- CsF5Si (C2/c): ML-HSE06 estimated smallest direct gap including spin–orbit coupling (SOC) 9.0 eV
- BBe2F2FrO3 (P-1): ML-GW (G0W0 from r²SCAN) estimated smallest direct gap including spin–orbit coupling (SOC) 8.9 eV
- AuCsH4 (C2/c): ML-HSE06 estimated smallest direct gap including spin–orbit coupling (SOC) 4.7 eV
- ClO4SSrTl (P-1): ML-HSE06 estimated smallest direct gap including spin–orbit coupling (SOC) 5.4 eV
- Ag2SnBr6 (R-3): ML-HSE06 estimated smallest direct gap including spin–orbit coupling (SOC) 2.4 eV
- AuBa8Bi5 (I-4): ML-r²SCAN+rVV10 estimated smallest direct gap including spin–orbit coupling (SOC) 0.6 eV
- Br2H6IN3Zn3 (Pmc21): ML-r²SCAN+rVV10 estimated smallest direct gap including spin–orbit coupling (SOC) 3.4 eV
- C10H16Ir2N2O2 (P21/c): ML-r²SCAN+rVV10 estimated smallest direct gap including spin–orbit coupling (SOC) 2.3 eV
- Ge2NaO6Tl3 (P-3m1): ML-HSE06 estimated smallest direct gap including spin–orbit coupling (SOC) 3.4 eV
- Rb2SnTe4Zr (P2/m): ML-HSE06 estimated smallest direct gap including spin–orbit coupling (SOC) 0.4 eV
- Ag3F7Ge (Cm): ML-r2SCAN estimated smallest direct gap including spin–orbit coupling (SOC) 1.5 eV
- In2HfBr6 (Fm-3m): ML-HSE06 estimated smallest direct gap including spin–orbit coupling (SOC) 3.6 eV
- As4Ba6Mg5P4 (P-3m1): ML-HSE06 estimated smallest direct gap including spin–orbit coupling (SOC) 1.2 eV
- Al2O6Sr3 (Pbam): ML-r2SCAN estimated smallest direct gap including spin–orbit coupling (SOC) 3.7 eV
- F6GaLiTl2 (Fm-3m): ML-HSE06 estimated smallest direct gap including spin–orbit coupling (SOC) 5.2 eV
- B2IO6Y (Fm-3m): ML-HSE06 estimated smallest direct gap including spin–orbit coupling (SOC) 3.4 eV
- BiCF7 (P21): ML-r2SCAN estimated smallest direct gap including spin–orbit coupling (SOC) 4.7 eV
- Mg3O9W2 (R-3c): ML-r2SCAN estimated smallest direct gap including spin–orbit coupling (SOC) 3.6 eV
- Cl4CsGaHg (C2/m): ML-r²SCAN+rVV10 estimated smallest direct gap including spin–orbit coupling (SOC) 3.6 eV
- O4Te2Th3 (I4/mmm): ML-r²SCAN+rVV10 estimated smallest direct gap including spin–orbit coupling (SOC) 1.1 eV
- GeH2O4Sr (Fdd2): ML-GW (G0W0 from r²SCAN) estimated smallest direct gap including spin–orbit coupling (SOC) 7.4 eV
- HfKLiTe3 (P21/m): ML-r²SCAN+rVV10 estimated smallest direct gap including spin–orbit coupling (SOC) 0.7 eV
- Nb2O13Se4 (P-1): ML-r2SCAN estimated smallest direct gap including spin–orbit coupling (SOC) 3.1 eV
- AgI4K5 (I4/mmm): ML-HSE06 estimated smallest direct gap including spin–orbit coupling (SOC) 2.3 eV
- AgBa2F8Tl3 (P-3m1): ML-r2SCAN estimated smallest direct gap including spin–orbit coupling (SOC) 3.4 eV
- Ag2S3Zr (P21/m): ML-r²SCAN+rVV10 estimated smallest direct gap including spin–orbit coupling (SOC) 1.1 eV
- K3Sb7O9S3 (P63): ML-HSE06 estimated smallest direct gap including spin–orbit coupling (SOC) 2.7 eV
- AcCsSe4Ti (P21/m): ML-r²SCAN+rVV10 estimated smallest direct gap including spin–orbit coupling (SOC) 2.2 eV
- Bi7MnO32V8 (P1): ML-r2SCAN estimated smallest direct gap including spin–orbit coupling (SOC) 1.3 eV
- BaGa4O7 (C2/c): ML-GW (G0W0 from r²SCAN) estimated smallest direct gap including spin–orbit coupling (SOC) 5.3 eV
- MoSe6TaTlW (P-6): ML-GW (G0W0 from r²SCAN) estimated smallest direct gap including spin–orbit coupling (SOC) 1.4 eV
- Si12H21BrO3Sn2 (P-1): ML-r²SCAN+rVV10 estimated smallest direct gap including spin–orbit coupling (SOC) 3.1 eV